Learned estimates of DFT results for materials that may not exist:

When Ca11O32Pb3Sb6 [Pmmm] is calculated with ML-r²SCAN, the v_l is 6.56 km s⁻¹. When Mg9Nb3Ag28Au8 [P4/mmm] is calculated with ML-r²SCAN, the v_l is 3.83 km s⁻¹. We ran ML-r²SCAN on Zr4RuO8 [R-3m] and found that its v_l is 6.87 km s⁻¹. When Mn15Ge5C4 [P4/m] is calculated with ML-r²SCAN, the v_l is 5.28 km s⁻¹. We ran ML-r²SCAN on Ni3Pt7 [Im-3m] and found that its v_l is 4.47 km s⁻¹. When Ba2Ir4Mg5 [Fmmm] is calculated with ML-r²SCAN, the v_l is 3.69 km s⁻¹. When B3NiV [Cmcm] is calculated with ML-r²SCAN, the v_l is 9.27 km s⁻¹. We ran ML-r²SCAN on Tl2MnRhO8 [Cmmm] and found that its v_l is 5.57 km s⁻¹. When Ni5SbSe [P4/mmm] is calculated with ML-r²SCAN, the v_l is 4.96 km s⁻¹. We ran ML-r²SCAN on stannite Ag2GeSe4Zn and found that its v_l is 3.75 km s⁻¹. We ran ML-r²SCAN on Ga2ScY [P4/mmm] and found that its v_l is 4.74 km s⁻¹. We ran ML-r²SCAN+U on Cr2LaNbO8 [F222] and found that its v_l is 6.61 km s⁻¹. We ran ML-r²SCAN on Cr2Mg3O14Ru3 [C2/m] and found that its v_l is 7.36 km s⁻¹. We ran ML-r²SCAN on Co2IrSb6 [P-31m] and found that its v_l is 4.65 km s⁻¹. We ran ML-r²SCAN on NbSb [P63/mmc] and found that its v_l is 5.08 km s⁻¹. When LaNiPtSe [R3m] is calculated with ML-r²SCAN, the v_l is 3.75 km s⁻¹. We ran ML-r²SCAN on AgGaIrTi [I-4m2] and found that its v_l is 4.57 km s⁻¹. We ran ML-r²SCAN on CoMn2Ru5 [Pmm2] and found that its v_l is 5.97 km s⁻¹. When AuIrN6Sr2 [C2/m] is calculated with ML-r²SCAN, the v_l is 3.87 km s⁻¹. We ran ML-r²SCAN on Ga4W [Im-3m] and found that its v_l is 5.09 km s⁻¹. We ran ML-r²SCAN on MgIrAg [Cm] and found that its v_l is 4.24 km s⁻¹. We ran ML-r²SCAN on Au4Pt2Mg5 [P2/m] and found that its v_l is 3.62 km s⁻¹. When BiNbO4 [Cm] is calculated with ML-r²SCAN, the v_l is 4.21 km s⁻¹. When ZnIn5Ga4 [C2/m] is calculated with ML-r²SCAN, the v_l is 2.92 km s⁻¹. We ran ML-r²SCAN on Au2NiRh2Ti6Zn6 [Pm] and found that its v_l is 4.98 km s⁻¹. We ran ML-r²SCAN on Hf9Te2 [C2/m] and found that its v_l is 3.70 km s⁻¹. When Ca2Pd3Y [P4/mmm] is calculated with ML-r²SCAN, the v_l is 4.06 km s⁻¹. We ran ML-r²SCAN on Cr2ZnN2 [C2/m] and found that its v_l is 6.59 km s⁻¹. We ran ML-r²SCAN on Cu9Zn2Se [P4/mmm] and found that its v_l is 4.71 km s⁻¹. When SeIr4Ru5 [P4/mmm] is calculated with ML-r²SCAN, the v_l is 5.26 km s⁻¹. When Er2S5Sn [Pnma] is calculated with ML-r²SCAN, the v_l is 4.86 km s⁻¹. When Nb14Zn3Ga2FeMo2 [P4/mmm] is calculated with ML-r²SCAN, the v_l is 5.51 km s⁻¹.